Estimates, from a fitted model

Each compound, then its ML-estimated refractive index n
cadmium tin nitride CdSnN₂: 2.69
Rb2CrS4: 2.16
magnesium zinc selenide MgZn₂Se₃: 2.32
K2RbAlF6: 1.37
ZrCl₀.₆₄₆Br₂.₅₈₄: 1.08
HfHg₃Te₂F₆: 2.14
Cs₂Cu₂S₃O₁₂: 1.61
RbScSi3S8: 2.16
(NO₄)₂CuCl₄: 1.76
RbMgH2C3O7: 1.55
Pb₀.₅₅₂Cd₀.₁₃₆₅Zn₀.₁₃₆₅Sr₀.₁₇₅F₂: 1.69
Sn₀.₈₃₅Ge₀.₁₄₇₄Te: 4.11
calcium holmium zinc phosphide CaHoZn₂P₃: 3.50
LiH6IO7 (P63mc): 1.60
Ca3Ga2H12O12: 1.62
FOSr: 1.56